formula  space group  system  functional  remark  result
ordered CdGeAs₀.₅P₁.₅  C2  -  ML-r²SCAN+rVV10  -  average LTC at room temperature excluding isotope scattering, from r2SCAN Boltzmann transport calculations 10.8 W m-1 K-1
Ni7AlS16  R-3  -  ML-DFT-r2SCAN  -  G-modulus 65 GPa
Ba₃Fe₂Ge₂PN₇  P1  -  ML-DFT-r2SCAN  without LO-TO splitting  ω_max(Γ) 931 1/cm
F-43m InSb(100) on Pnma Ca2Si(100)  -  -  ML-r²SCAN+rVV10 with HSE06 band edges  -  valence band offset of InSb with respect to Ca₂Si 0.03 eV
CdMnIrO₆  P-31c  -  ML-DFT-r2SCAN  -  effective mass (holes) 3.12 m_0
a-S-Se-As-Si-Sb (23 at.% Se, 20 at.% As, 8 at.% Si and 7 at.% Sb, balance S)  -  -  an ML model of a learned potential  -  dens. 3.24 g cm⁻³
Ge (100) (Fd-3m) with a ZrCoBi (110) (F-43m) overlayer  -  -  ML-r²SCAN+rVV10  this method failed a lab check  work of separation (WoS) 2.09 J/m2
TaW₂  P4₂/mmc  (211)-oriented surface  ML-DFT-r2SCAN  -  work function Φ 4.27 eV
AuTaO4  P-1  (111) surface  ML-r²SCAN+U+rVV10  -  IP 7.13 eV
face-centered cubic palladium  -  dilute Ge dopant  ML-DFT-r2SCAN  -  solution energy relative to the elemental solute -1.45 eV
YSc₃Nb₄Te₂Se₆O₃₂  Cmce  -  ML-r²SCAN, quasi-harmonic to first order  -  average linear CTE at room temperature (r2SCAN) 5.9 ppm/K
CsCuThSe3  Cmcm  -  ML-r²SCAN+rVV10  -  bulk modulus 31.4 GPa